Take the ML-estimated melting point of TmZr2Ga4 to be 1500 kelvin.

The ML-estimated melting point of KAl2 is 690 kelvin at ambient temperature.

The material of interest, Ti13Mn4O30 (Cmce), has an ML-estimated melting temperature of 1700 K.